These calculated values have been blurred a little, so none is exact

| formula | symmetry | case | functional | migration barrier (in all three dimensions) [eV] |
|---|---|---|---|---|
| α-quartz germanium oxide | P3_121 | V_O-mediated F_O diffusion, 1+ charge state | approximate DFT (r2SCAN) | 3.57 |
| bixbyite indium sesquioxide | Ia-3 | Al_i migration, 3+ charge state | approximate hybrid DFT (HSE06) | 1.78 |